Predictions of a model fitted to DFT for known or invented materials (not simulated directly):

With ML-r²SCAN with HSE06 band edges, we obtain for a film of TiCr2 on AlAs(110) (remark: this method failed a lab check) an n-type barrier height of 0.65 eV. With ML-r²SCAN with HSE06 band edges, we obtain for Ti2Pd3 on 3C-SiC(110) (remark: this method failed a lab check) an n-type barrier height of 0.49 eV. With ML-r²SCAN with HSE06 band edges, we obtain for a film of PdSn4 on AlN(000-1) (remark: this method failed a lab check) an n-type barrier height of 2.96 eV. With ML-r²SCAN with HSE06 band edges, we obtain for TaNi3 on N-terminated diamond(110) (remark: this method failed a lab check) an n-type barrier height of 2.57 eV. Calculations on a film of Sc3RuC4 on diamond(111) with ML-r²SCAN with HSE06 band edges (remark: this method failed a lab check) yield an n-type barrier height of 4.28 eV. With ML-r²SCAN with HSE06 band edges, we obtain for a film of ZrOs on Ge(001) (remark: this method failed a lab check) an n-type barrier height of 0.38 eV. Calculations on a film of TiPt3 on N-terminated diamond(001) with ML-r²SCAN with HSE06 band edges (remark: this method failed a lab check) yield an n-type barrier height of 3.48 eV. Calculations on a film of Ru2Si on 3C-SiC(001) with ML-r²SCAN with HSE06 band edges (remark: this method failed a lab check) yield an n-type barrier height of 0.62 eV. Calculations on ScNiGa2 on Si(001) with ML-r²SCAN with HSE06 band edges (remark: this method failed a lab check) yield an n-type barrier height of 0.21 eV. With ML-r²SCAN with HSE06 band edges, we obtain for a film of Ti2N on InGaP2(110) (remark: this method failed a lab check) an n-type barrier height of 0.79 eV. Calculations on YSb on α-Ga2O3(11-20) with ML-r²SCAN with HSE06 band edges (remark: this method failed a lab check) yield an n-type barrier height of 0.50 eV. With ML-r²SCAN with HSE06 band edges, we obtain for a film of Ni on 4H-SiC(000-1) (remark: this method failed a lab check) an n-type barrier height of 1.30 eV. With ML-r²SCAN with HSE06 band edges, we obtain for LuSi on GaP(110) (remark: this method failed a lab check) an n-type barrier height of 1.11 eV. Calculations on a film of MoIr on AlP(001) with ML-r²SCAN with HSE06 band edges (remark: this method failed a lab check) yield an n-type barrier height of 0.72 eV. Calculations on a film of IrSn on BAs(001) with ML-r²SCAN with HSE06 band edges (remark: this method failed a lab check) yield an n-type barrier height of 1.41 eV. Calculations on a film of Ta2Ni on Ge(110) with ML-r²SCAN with HSE06 band edges (remark: this method failed a lab check) yield an n-type barrier height of 0.56 eV. With ML-r²SCAN with HSE06 band edges, we obtain for a film of TiPt8 on AlGaN2(10-10) (remark: this method failed a lab check) an n-type barrier height of 2.00 eV. Calculations on a film of NbH2 on diamond(110) with ML-r²SCAN with HSE06 band edges (remark: this method failed a lab check) yield an n-type barrier height of 4.38 eV. Calculations on a film of NiAs on AlGaN2(000-1) with ML-r²SCAN with HSE06 band edges (remark: this method failed a lab check) yield an n-type barrier height of 2.30 eV. Calculations on a film of Gd on AlN(10-10) with ML-r²SCAN with HSE06 band edges (remark: this method failed a lab check; 4f levels left out) yield an n-type barrier height of 2.31 eV. Calculations on a film of Y2Au on ZnTe(001) with ML-r²SCAN with HSE06 band edges (remark: this method failed a lab check) yield an n-type barrier height of 0.68 eV. Calculations on a film of Pd2B on InGaAs2(110) with ML-r²SCAN with HSE06 band edges (remark: this method failed a lab check) yield an n-type barrier height of -0.03 eV. Calculations on RuSb on AlGaN2(0001) with ML-r²SCAN with HSE06 band edges (remark: this method failed a lab check) yield an n-type barrier height of 1.11 eV. With ML-r²SCAN with HSE06 band edges, we obtain for a film of PtSn4 on AlN(000-1) (remark: this method failed a lab check) an n-type barrier height of 2.94 eV.